# Neural-network predictions for real and hypothetical materials

## alpha-potassium holmium tungstate
ML-r²SCAN, quasi-harmonic to first order results
mean linear thermal expansion at 300 K by r2SCAN: 10.1 10⁻⁶/K

## trirutile iron(II) tantalate
ML-r²SCAN+U results
mean linear thermal expansion at 300 K: 5.1 ppm/K

## orthorhombic Y3Nb7Ga2B18 (Cmce, #64)
ML-r²SCAN, quasi-harmonic to first order results
mean linear thermal expansion at 300 K by r2SCAN: 6.1 10⁻⁶/K

## monoclinic Ca3Sc8PbO16 (C2/m, #12)
ML-r²SCAN results
mean linear thermal expansion at 300 K: 8.8 ppm/K

## AlVSi7O18 (P1)
ML-r²SCAN+rVV10, quasi-harmonic to first order results
mean linear thermal expansion at 300 K by r2SCAN: 8.3 10⁻⁶/K

## monoclinic NiPdTe4 (P2/m, #10)
ML-r²SCAN, quasi-harmonic to first order results
mean linear thermal expansion at 300 K by r2SCAN: 13.4 10⁻⁶/K

## hexagonal Lu6ZrGaBr4N4 (P6_3/mmc, #194)
ML-r²SCAN results
mean linear thermal expansion at 300 K: 11.3 ppm/K

## cubic cadmium selenide (CdSe) (F-43m, #216)
ML-r²SCAN results
mean linear thermal expansion at 300 K: 4.1 ppm/K

## hexagonal Cs3Ac2Hg3N3O15 (P6_3/mmc, #194)
ML-r²SCAN, quasi-harmonic to first order results
mean linear thermal expansion at 300 K by r2SCAN: 18.6 10⁻⁶/K

## trigonal YScZn8Ge4 (P3, #143)
ML-r²SCAN, quasi-harmonic to first order results
mean linear thermal expansion at 300 K by r2SCAN: 17.9 10⁻⁶/K

## LaB (R-3m)
ML-r²SCAN, quasi-harmonic to first order results
mean linear thermal expansion at 300 K by r2SCAN: 9.8 10⁻⁶/K

## hexagonal VNb3B8 (P6/mmm, #191)
ML-r²SCAN, quasi-harmonic to first order results
mean linear thermal expansion at 300 K by r2SCAN: 6.1 10⁻⁶/K

## triclinic Sc5Bi2Sb3N5 (P1, #1)
ML-r²SCAN, quasi-harmonic to first order results
mean linear thermal expansion at 300 K by r2SCAN: 11.2 10⁻⁶/K

## Sr2MgBe6Zn3O12 (I-42m)
ML-r²SCAN results
mean linear thermal expansion at 300 K: 7.2 ppm/K

## Ti2Cu2B3 (Cmcm)
ML-r²SCAN, quasi-harmonic to first order results
mean linear thermal expansion at 300 K by r2SCAN: 8.0 10⁻⁶/K

## trigonal copper scandium oxide (CuScO2) (P3m1, #156)
ML-r²SCAN+rVV10, quasi-harmonic to first order results
mean linear thermal expansion at 300 K by r2SCAN: 5.3 10⁻⁶/K

## trigonal Ba5Sr3Al2Ga (P-3m1, #164)
ML-r²SCAN, quasi-harmonic to first order results
mean linear thermal expansion at 300 K by r2SCAN: 19.4 10⁻⁶/K

## hexagonal Sr6ZnSi (P-6m2, #187)
ML-r²SCAN, quasi-harmonic to first order results
mean linear thermal expansion at 300 K by r2SCAN: 19.6 10⁻⁶/K

## tetragonal dititanium nitride (Ti2N) (P4_2/mnm, #136)
ML-r²SCAN results
mean linear thermal expansion at 300 K: 5.6 ppm/K

## orthorhombic dichromium boride (Cr2B) (Pnma, #62)
ML-r²SCAN, quasi-harmonic to first order results
mean linear thermal expansion at 300 K by r2SCAN: 6.1 10⁻⁶/K

## orthorhombic TaNbSi4 (Cccm, #66)
ML-r²SCAN, quasi-harmonic to first order results
mean linear thermal expansion at 300 K by r2SCAN: 7.4 10⁻⁶/K

## cubic Hf3ScGeO3 (Pm-3m, #221)
ML-r²SCAN, quasi-harmonic to first order results
mean linear thermal expansion at 300 K by r2SCAN: 9.9 10⁻⁶/K

## Cs4Si23 (Pm-3n)
ML-r²SCAN, quasi-harmonic to first order results
mean linear thermal expansion at 300 K by r2SCAN: 10.0 10⁻⁶/K

## tetragonal MnGeO4 (I4_1md, #109)
ML-r²SCAN, quasi-harmonic to first order results
mean linear thermal expansion at 300 K by r2SCAN: 4.9 10⁻⁶/K